Estimated by a model fitted to DFT

HfO2 (space group Pca21), Ta on Hf's site next to interstitial Fe | ML-estimated HSE06 hybrid DFT | binding energy of the complex (neutral defects, energy released on pairing) 0.45 eV